Surrogate-model predictions

ML-predicted HSE06 predicts that Zn on Ge's site next to interstitial O in diamond-cubic Ge (Fd-3m) (remark: shallow levels aren't counted) has a location of ε(0/-1) above the valence band edge of 0.08 eV.
ML-estimated r2SCAN predicts that Ga_i in the -1 charge state in Al2O3 (R-3c) (corundum) has a rate-limiting migration barrier of 1.69 eV.
estimated r2SCAN gives Pt hopping via vacancies in TaC (Fm-3m) (rock-salt, on Ta's site, paired with a vacancy of Ta) a kinetic barrier to long-range diffusion of 4.45 eV.
ML-estimated HSE06 gives the V_Hf-O_i complex in HfO2 (Pca21) a reaction energy gain for v_Hf(0) + O_i(0) → v_Hf–O_i(0) of 2.22 eV.
estimated HSE06 gives the H_Si-Zn_Si pair in diamond cubic Si a binding energy of the pair in charge state -1 of 1.12 eV.
ML-predicted HSE06 gives the 1NN complex of one As atom in place of a host O atom with the Be-on-Mg substitution in MgO (Fm-3m) a binding energy of the pair in charge state +5 of 2.75 eV.
surrogate HSE06 gives the 1NN complex of interstitial Cu with F occupying one O site in hexagonal La2O3 (P-3m1) a binding energy of the pair in charge state -2 of 0.74 eV.
estimated HSE06 gives the nearest-neighbour pair of a single In atom replacing Zr and Si substituting for Zr in monoclinic ZrO2 (P21/c) a binding energy associated with In_Zr(+1) + Si_Zr(+1) → In_Zr–Si_Zr(+2) of 0.48 eV.
ML-r2SCAN gives the +1 state of Ru_int in rutile TiO2 a migration barrier of 1.36 eV.
ML-estimated HSE06 predicts that the Br_N-V_N complex in wurtzite GaN (remark: shallow levels aren't counted) has a transition level below conduction band (0/-1) of 0 eV.
ML-predicted HSE06 predicts that vanadium (V, which isn't a vacancy) on C's site next to interstitial H in C (Fd-3m) has a pair binding energy (positive if bound) for (vanadium_C–H_i)⁰ from vanadium_C⁰ + H_i⁰ of 1.9 eV.
ML-predicted HSE06 predicts that a F interstitial paired with interstitial Na in SiGe, ordered as zinc blende (the real alloy is random) (remark: shallow levels aren't counted) has a E_C − ε(+2/0) of 1.03 eV.
ML-estimated HSE06 hybrid DFT gives a vanadium interstitial paired with a Be interstitial in sphalerite (ZnS) a complex binding energy for Be_i^+2 + vanadium_i^+1 → (Be_i-vanadium_i)^+3 (isolated defects minus complex) of -0.55 eV.
ML-HSE06 predicts that the Cl_O-N_O complex in α-quartz GeO2 has an energy released by the reaction Cl_O(+1) + N_O(0) → Cl_O–N_O(+1) of 0.27 eV.
estimated HSE06 predicts that a complex of a Be atom occupying a Si site and an In atom occupying a Si site in HfSiO4 (I41/amd) (remark: shallow levels aren't counted) has an energy of the 0/-1 transition above the valence band top of 1.28 eV.
ML-HSE06 predicts that Lu occupying one Ga site as a nearest neighbour of Sc on the Ga sublattice in zinc-blende GaAs has a binding energy (positive if they attract) (Lu_Ga(0) + Sc_Ga(0) → Lu_Ga–Sc_Ga(0)) of -0.02 eV.